As₃NbO₁₂V₂ (P1, #1) by ML-r2SCAN+U -> compression modulus 64 GPa
Ba₂GaPd₂ (Fdd2, #43) by ML-r2SCAN -> compression modulus 44.9 GPa